Learned estimates of DFT results for real and hypothetical materials (not simulated directly):

Calculations on a (10-14)-oriented ordered GeS0.5Se0.5 surface (R-3m) with ML-RPBE yield an adsorption energy of H by RPBE of 0.69 eV.
With ML-DFT-r2SCAN, we obtain for a (1 2 0)-oriented GeReO4 surface (Cmmm) (from the bulk band edges) an ionization energy of 5.81 eV.
Calculations on amorphous 57.7SiO2-21.5Y2O3-12.8La2O3-8.1MgO (mol%) with ML-DFT-r2SCAN (remark: a learned potential made the glass) yield a formation energy of -3.40 eV/atom.
With ML-DFT-r2SCAN, we obtain for SrLi2Ta2V6O15 (Cm) a static permittivity of 24.3.
With ML-DFT-r2SCAN, we obtain for SiO2/HfO2 (amorphous, oxide dipole layer with Sr/Hg = 75/25) (remark: a learned potential made the glass; this method failed a lab check; the HfO2 is largely crystalline) a threshold shift of -1.199 V.
Calculations on K5Rb3Na2H10O10 (Pnnn) with ML-DFT-r2SCAN yield a mean electron mass of 0.49 m_e.
Calculations on a (2 1 1)-oriented La2O surface (Fd-3m) with ML-DFT-r2SCAN yield an adsorption energy of H by r2SCAN of -1.03 eV.
With ML-DFT-r2SCAN, we obtain for B4Si3O12 (I-42d) (temperature: 300) a mean lattice thermal conductivity with one isotope of each element at 300 K by the Boltzmann equation in r2SCAN of 12.4 W/(m K).
With ML-r²SCAN+rVV10 with HSE06 band edges, we obtain for O replacing As in LiBaAs (P-6m2) (remark: further charges may be stable) a transition level above valence band (0/-1) of 1.37 eV.
Calculations on RaSrW2O2N4 (Pc) with ML-r²SCANh yield a static permittivity of 31.3.
With ML-r²SCAN+rVV10, we obtain for a (0 0 1)-oriented Ca4P2O surface (I4/mmm) (from the bulk band edges) an ionization energy of 3.70 eV.
With ML-DFT-r2SCAN, we obtain for Ti3SnO8 (P-4m2) a mean electron mass of 1.10 m_e.